| compound | symmetry | method | spin polarisation at Fermi level [%] |
|---|---|---|---|
| tetragonal Al<sub>9</sub>Co<sub>4</sub>MoPt<sub>15</sub>W<sub>2</sub> | P4/mmm, no. 123 | ML-DFT (r2SCAN) | -4 |
| hexagonal ZnV<sub>8</sub>S<sub>20</sub> | P-62m, no. 189 | ML-r2SCAN+U+rVV10 | 50 |